Values estimated by a neural network for possibly hypothetical materials (not calculations)

- Cu8ZnBe3O16 in P-4m2, copper–beryllium anti-site defect pair, charge: 0: ML-r2SCAN meta-GGA E_f (close antisite pair) 0.6 eV